Estimates, from a fitted model

Columns: ML-estimated C44 [GPa]; ML-estimated Hill shear modulus [GPa]; ML-estimated polycrystalline bulk modulus [gigapascals]
YCo: 34.3 33.4 78
Fe0.94O0.8F0.2: 52 49.0 148
Zn54Mn23Al23: 64 53 90
Mn0.98Mg0.009Ba0.001Ca0.01CO3: 43.5 47.6 111
Al3Ag6SnF19: 19.0 21.0 55
Er0.3Pr0.7: 17.4 17.5 34.1
BaLiCl3: 17.7 18.5 35.5
Sm2In3N5: 72 72 145
CsSe: 6.5 6.5 13.7
PbMg0.51Nb0.49O3 (space group Pm-3m): 75 62 115
Y2Al2Tb3Ni8: 43.9 43.6 98
BaFeHgF6: 19.8 18.6 54
AgCdI3: 7.7 7.3 17.1
Fe1.27Mg0.73AlO4: 98 84 184
Co2Sb: 58 57 144